Estimates, from a fitted model

compound | ML-estimated elastic constant C12 [GPa]
Co0.06Mg0.94O, 98
Mg3Al2Sn3O12, 113
TlRbBr$_2$ (thallium rubidium bromide), 7.9
CuGaN$_2$ (copper gallium nitride), 133
V-Cr compound V$_{0.84}$Cr$_{0.16}$, 126
cubic Co-Mn compound Co$_{0.55}$Mn$_{0.45}$ [Fm$\bar{3}$m], 131
Y-Sn compound YSn, 34.2
YNi2CGe2, 108
Rh5Si2 [P63cm], 186
tetragonal CaCu$_2$F$_6$ (calcium copper fluoride) [P4$_2$/mnm], 52
As0.995S0.005, 30.7